{"compound": "amorphous Si62H38 at 2.218 g/cm³", "method": "ML-r²SCAN+rVV10", "remark": "a learned potential made the glass", "tensile modulus [GPa]": 90}
{"compound": "C10H17NF", "space_group": "P-1", "method": "ML-r²SCAN+rVV10", "predicted electronic band gap [eV]": 3.89}
{"compound": "Fe2Tl", "space_group": "Pnma", "method": "ML-r2SCAN meta-GGA", "shear modulus [GPa]": 26.0}
{"compound": "Zn2Ru2O7", "space_group": "Fd-3m", "method": "ML-r2SCAN meta-GGA", "remark": "without LO-TO splitting", "ω_max(Γ) [cm⁻¹]": 775}
{"compound": "Zr3CrN6", "space_group": "Cmc21", "system": "(110) surface, from the bulk band edges", "method": "ML-r2SCAN meta-GGA", "IP [eV]": 5.25}
{"compound": "In0.875Al0.0625Ga0.0625As/Al0.75In0.25As heterostructure on a (001) GaAs0.3125Sb0.6875 substrate", "method": "ML-HSE06 + SOC", "remark": "this method failed a lab check", "conduction-band edge of In0.25Al0.75As above that of In0.875Al0.0625Ga0.0625As [eV]": 0.89}
{"compound": "(100)-oriented Y2Ru2Sn surface", "space_group": "Cmcm", "method": "ML-r2SCAN meta-GGA", "surface energy [J/m^2]": 1.29}
{"compound": "amorphous Ge33Sb14Se25Te28", "method": "ML-r²SCAN+D3", "remark": "a learned potential made the glass", "formation energy per atom (ΔEf) [eV per atom]": -0.04}
{"compound": "GeNbOI2Cl2F", "space_group": "P1", "method": "ML-HSE06 hybrid DFT", "predicted electronic band gap [eV]": 1.81}
{"compound": "HfScO4", "space_group": "P2/c", "method": "ML-r²SCAN+U and HSE06", "static dielectric constant": 19.5}
{"compound": "MoN on top of β-Ga2O3(001)", "method": "ML-r²SCAN with HSE06 band edges", "remark": "this method failed a lab check", "ΦBn [eV]": 0.36}
{"compound": "Ca2Hf7O16", "space_group": "P-31m", "method": "ML-r2SCAN meta-GGA", "hole effective mass [m0]": 2.41}